Approximate values: calculated results with some random noise added.

Going by approximate HSE06, the metastable transition level below conduction band (+1/0) for a complex of a substitutional P impurity at the N site and a substitutional Li impurity at the Ga site in gallium nitride (remark: Li_Ga–P_N can rearrange into a lower defect) should be 1.91 eV.
Property: metastable transition level below conduction band (-1/-2); system: a complex of a substitutional Sr impurity at the Hf site and a substitutional Al impurity at the Hf site in monoclinic ordered Hf$_{0.5}$Zr$_{0.5}$O$_2$ (Pc, #7, an ordered alloy) (remark: the host may rearrange around Al_Hf–Sr_Hf(-1)); approximate HSE06 value: about 3.4 eV.
We report the approximate HSE06 metastable transition level below conduction band (-1/-2) for a complex of a substitutional Si impurity at the Y site and a substitutional Si impurity at the Y site in bixbyite yttria (remark: the host may rearrange around Si_Y–Si_Y(-2)) as 0.5 eV.
For reference, the approximate HSE06 metastable transition level below conduction band (-2/-3) for a complex of a substitutional O impurity at the N site and a substitutional Ge impurity at the Si site in β-silicon nitride (P6$_3$/m, #176) (remark: the host may rearrange around Ge_Si–O_N(-3); some electrons of Ge_Si–O_N(-3) may be the host's own) is 0.59 eV.
Here the metastable transition level below conduction band (+2/+1) for F on O's site next to P on Si's site in HfSiO4 (I41/amd) is given by approximate HSE06 as about 2.0 eV.
